Na2YGaI6 (R3) was studied in ML-r2SCAN+rVV10, where its conduction-band effective mass equals 1.80 m_e.
PF3 (phosphorus(III) fluoride) (P6_3) was studied in ML-HSE06, where its estimated bandgap equals 7.14 eV.
Within ML-r²SCAN, a ZnCuIrMg3Y3(21-31) slab (P-6) is found to have a WF of 3.39 eV.
Within ML-r2SCAN+rVV10 with HSE06 band edges, a vacancy on the Cd sublattice in CdGeAs2 (cadmium germanium diarsenide) (I-42d) (remark: further charges may be stable) is found to have a transition level ε(0/1-) measured from the VBM of 0.04 eV.
Within ML-r2SCAN with HSE06 band edges, Cl on O's site in NH4GdP4O12 (C2/c) (remark: further charges may be stable) is found to have a transition level ε(1+/0) measured from the VBM of 4.56 eV.
Within ML-HSE06 with spin–orbit coupling, In0.4375Ga0.5625As0.25Sb0.75/AlSb on GaAs(001) (remark: this method failed a lab check) is found to have a VBO (In0.4375Ga0.5625As0.25Sb0.75 relative to AlSb) of 0.40 eV.
DySi3O (P2_1/m) was studied in ML-HSE06 with spin-orbit coupling where it matters, over all directions, where its conduction-band effective mass equals 0.45 m_e.
a CaMnTe2O8(10-14) slab (R-3) (from the bulk band edges) was studied in ML-r2SCAN+U, where its valence band maximum below the vacuum level equals 6.56 eV.
monolayer arsenene on HfN(100) was studied in ML-r2SCAN+rVV10 with HSE06 band edges (remark: this method failed a lab check), where its electron Schottky barrier equals 0.44 eV.
Within ML-HSE06 with spin–orbit coupling, CuCoHfAs4S34 (P-1) is found to have a mh* of 6.5 m_e.
Co6ScSi4 (P-6m2) was studied in ML-r²SCAN, where its bulk modulus K equals 205 GPa.
Within ML-RPBE, the (113) surface of Ti2TaCo3 (P4/mmm) is found to have a RPBE adsorption energy of CH3 of 0.03 eV.
Within ML-r²SCAN, SnHf2Ba (Cmcm) is found to have a Drude plasma frequency of 2.14 eV.
Hg hopping between interstitial positions in RuHgTlCl6 (Pmmn) (ion charge: 1, path: the easiest) was studied in ML-HSE06 on a learned potential's paths, where its migration barrier equals 0.40 eV.
Within ML-r2SCAN+U, YMnO2(BO3) (Pmmn) is found to have a conduction-band effective mass of 2.32 m_e.
Within ML-HSE06, Al3Si33BC36 (Cm) is found to have an estimated bandgap of 2.94 eV.